ML estimates for materials that may not exist (not simulated directly):

ML-hybrid DFT (HSE06) run on Ca2O4Ti [P21/c, #14], oxygen-site nitrogen (N_O) (remark: further charges may be stable) finished: acceptor level (−1/0) above Ev = 2.49 eV
ML-r2SCAN with HSE06 band edges run on ordered In0.125Ga0.875As [F-43m, #216], indium-site silver (Ag_In) (remark: further charges may be stable) finished: acceptor level (−1/0) above Ev = 0.17 eV
ML-DD-RSH-CAM run on F6LiTa [R-3, #148], fluorine-site sulfur (S_F) (remark: further charges may be stable) finished: acceptor level (−1/0) above Ev = 8.33 eV
ML-r2SCAN with HSE06 band edges run on ordered Cd0.5Zn0.5Se [P-4m2, #115], cadmium-site vacancy (V_Cd) (remark: further charges may be stable) finished: acceptor level (−1/0) above Ev = 0.63 eV
ML-r2SCAN with HSE06 band edges run on O9Sb2Se2 [P21/c, #14], antimony on the selenium site (Sb_Se) (remark: further charges may be stable) finished: acceptor level (−1/0) above Ev = 2.04 eV
ML-hybrid DFT (HSE06) run on GePdS3 [C2/m, #12], sulfur-site fluorine (F_S) (remark: further charges may be stable) finished: acceptor level (−1/0) above Ev = 1.66 eV
ML-r2SCAN with HSE06 band edges run on ordered AgAlTe0.5S1.5 [C2, #5], sulfur-site nitrogen (N_S) (remark: further charges may be stable) finished: acceptor level (−1/0) above Ev = 0.50 eV
ML-r2SCAN with HSE06 band edges run on Ca3O4Zn [Cm, #8], calcium-site antimony (Sb_Ca) (remark: further charges may be stable) finished: acceptor level (−1/0) above Ev = 3.46 eV
ML-r2SCAN+rVV10 with HSE06 band edges run on O7SeTe2 [Pmn21, #31], tellurium-site manganese (Mn_Te) (remark: further charges may be stable) finished: acceptor level (−1/0) above Ev = 1.74 eV
ML-hybrid DFT (HSE06) run on CuGeLa3S7 [P63, #173], lanthanum-site scandium (Sc_La) (remark: further charges may be stable) finished: acceptor level (−1/0) above Ev = 2.48 eV
ML-r2SCAN with HSE06 band edges run on CaDyRbSe3 [P21, #4], rubidium on the selenium site (Rb_Se) (remark: further charges may be stable; 4f levels left out) finished: acceptor level (−1/0) above Ev = 2.69 eV
ML-hybrid DFT (HSE06) run on ErO2Rb [C2/c, #15], oxygen-site nitrogen (N_O) (remark: further charges may be stable; 4f levels left out) finished: acceptor level (−1/0) above Ev = 2.42 eV
ML-hybrid DFT (HSE06) run on ordered Cd0.2Zn0.8Te0.8Se0.2 [Imm2, #44], zinc-site lithium (Li_Zn) (remark: further charges may be stable) finished: acceptor level (−1/0) above Ev = 0.03 eV
ML-DD-RSH-CAM run on Hf3S8Sn2 [Pbam, #55], interstitial hydrogen atom (H_i) (remark: further charges may be stable) finished: acceptor level (−1/0) above Ev = 1.38 eV
ML-r2SCAN with HSE06 band edges run on CaCuFPo [P4/nmm, #129], copper-site vacancy (V_Cu) (remark: further charges may be stable) finished: acceptor level (−1/0) above Ev = 0.00 eV
ML-r2SCAN+rVV10 with HSE06 band edges run on Ge2Se3 [P21/c, #14], germanium-site magnesium (Mg_Ge) (remark: further charges may be stable) finished: acceptor level (−1/0) above Ev = 1.13 eV